Estimated by a model fitted to DFT

[ML-predicted HSE] w-AlN, chlorine–oxygen complex (Cl_N–O_i): binding energy (positive if they attract) (between neutral defects) = 6.17 eV
[estimated HSE] monoclinic ZrO2 (P21/c), Cu on Zr's site next to W on Zr's site: binding energy (positive if they attract) (Cu_Zr(+1) + W_Zr(+2) → Cu_Zr–W_Zr(+3)) = 0.08 eV
[estimated HSE] hexagonal GaN, carbon–gallium complex (C_i–Ga_i): binding energy (positive if they attract) (Fermi level at mid-gap) = 1.62 eV
[ML-estimated HSE] c-Si, silver–magnesium complex (AgSi–MgSi): binding energy (positive if they attract) (Ag_Si(0) + Mg_Si(0) → Ag_Si–Mg_Si(0)) = 2.11 eV
[surrogate HSE] tungstenite (WS2) (P6_3/mmc), selenium–vacancy complex (SeS–VW): binding energy (positive if they attract) (Se_S(0) + v_W(0) → Se_S–v_W(0)) = 0.19 eV
[estimated HSE] low quartz (SiO2), boron–copper complex (B_Si–Cu_i): binding energy (positive if they attract) (B_Si(-1) + Cu_i(-1) → B_Si–Cu_i(-2)) = -0.35 eV
[estimated HSE] alpha-Al2O3, fluorine–iron complex (FO–FeAl): binding energy (positive if they attract) (F_O(+1) + Fe_Al(-2) → F_O–Fe_Al(-1)) = 1.58 eV
[ML-estimated HSE] beta-Ga2O3 (C2/m), tungsten–oxygen complex (W_Ga–O_i): binding energy (positive if they attract) (between neutral defects) = 2.03 eV